formula & space group & theory & compression modulus [GPa] \\
\hline
orthorhombic Cu1 Hf2 Mn1 Pd10 Zn1 & Imm2 & ML-DFT-r2SCAN & 171 \\
rhombohedral As1 Bi3 Se6 & R-3m & ML-r²SCAN+rVV10 & 35.1 \\